Crystal  Functional  Remark  Result
KNbO<sub>3</sub>/NaNb<sub>0.75</sub>Sb<sub>0.25</sub>O<sub>3</sub> heterostructure, (001) orientation, at the in-plane lattice constant of NaNb<sub>0.75</sub>Sb<sub>0.25</sub>O<sub>3</sub>  an ML model of a dielectric-dependent hybrid with spin–orbit coupling  this method failed a lab check  VBO (KNbO<sub>3</sub> − NaNb<sub>0.75</sub>Sb<sub>0.25</sub>O<sub>3</sub>) 0.32 eV
CaSnO<sub>3</sub>/KTa<sub>0.75</sub>Sb<sub>0.25</sub>O<sub>3</sub> heterostructure, (001) orientation, at the in-plane lattice constant of KTa<sub>0.75</sub>Sb<sub>0.25</sub>O<sub>3</sub>  an ML model of a dielectric-dependent hybrid with spin–orbit coupling  this method failed a lab check  VBO (CaSnO<sub>3</sub> − KTa<sub>0.75</sub>Sb<sub>0.25</sub>O<sub>3</sub>) -0.37 eV
PbTiO<sub>3</sub>/La<sub>0.5</sub>Y<sub>0.5</sub>Al<sub>0.25</sub>Sc<sub>0.75</sub>O<sub>3</sub> heterostructure, (001) orientation, at the in-plane lattice constant of NaNb<sub>0.75</sub>Sb<sub>0.25</sub>O<sub>3</sub>  an ML model of a dielectric-dependent hybrid with spin–orbit coupling  this method failed a lab check  VBO (PbTiO<sub>3</sub> − La<sub>0.5</sub>Y<sub>0.5</sub>Al<sub>0.25</sub>Sc<sub>0.75</sub>O<sub>3</sub>) 1.18 eV
CaHfO3/BaHf0.75Ti0.25O3 on LaGaO3(001)  an ML model of a dielectric-dependent hybrid with spin–orbit coupling  this method failed a lab check  VBO (CaHfO<sub>3</sub> − BaHf<sub>0.75</sub>Ti<sub>0.25</sub>O<sub>3</sub>) -0.12 eV